Values estimated by a neural network for known or invented materials (not simulated directly)

Q: What does ML-r²SCAN+rVV10 give for MoS2 (0001) [P63/mmc] deposited on TiSi2 (001) [Cmcm] (remark: this method failed a lab check)?
A: The separation work is 0.48 J m⁻².

Task: estimate the ML-r²SCAN+rVV10 result for FePt (100) [P4/mmm] deposited on InSe (0001) [P-6m2] (remark: this method failed a lab check).
Answer: separation work 1.17 J m⁻²

Task: estimate the ML-r²SCAN+rVV10 result for Pr2O2S (01-11) [P-3m1] deposited on ZrO2 (001) [P42/nmc] (remark: this method failed a lab check).
Answer: separation work 1.27 J m⁻²

Task: estimate the ML-r²SCAN+rVV10 result for Ia-3 Lu2O3(100) on Fd-3m ZnGa2O4(110), fit 4 (remark: this method failed a lab check).
Answer: separation work 2.51 J m⁻²

Task: estimate the ML-r²SCAN+rVV10 result for BaNbO3 (110) [Pm-3m] deposited on ScAuSn (110) [F-43m] (remark: this method failed a lab check).
Answer: separation work 1.80 J m⁻²

Q: What does ML-r²SCAN+rVV10 give for Ti6Ge5 (010) [Ibam] deposited on La (0001) [P63/mmc] (remark: this method failed a lab check)?
A: The separation work is 2.49 J m⁻².

Task: estimate the ML-r²SCAN+rVV10 result for CuCrO2 (1-102) [R-3m] deposited on Ag2ZnSnS4 (001) [I-42m] (remark: this method failed a lab check).
Answer: separation work 0.73 J m⁻²

Q: What does ML-r²SCAN+rVV10 give for Cr3C (001) [Pnma] deposited on TiSi2 (001) [Fddd], fit 2 (remark: this method failed a lab check)?
A: The separation work is 5.04 J m⁻².

Task: estimate the ML-r²SCAN+rVV10 result for Pm-3m YZn(110) on Pnma MoGe2(001) (remark: this method failed a lab check).
Answer: separation work 3.13 J m⁻²

Task: estimate the ML-r²SCAN+rVV10 result for YMg (100) [Pm-3m] deposited on CaSnO3 (0001) [R-3] (remark: this method failed a lab check).
Answer: separation work 2.29 J m⁻²

Task: estimate the ML-r²SCAN+rVV10 result for SrNb2O6 (101) [P21/c] deposited on Re (10-11) [P63/mmc] (remark: this method failed a lab check).
Answer: separation work 1.89 J m⁻²

Task: estimate the ML-r²SCAN+rVV10 result for Fm-3m Pd(100) on P4/nmm BiOF(001) (remark: this method failed a lab check).
Answer: separation work 0.84 J m⁻²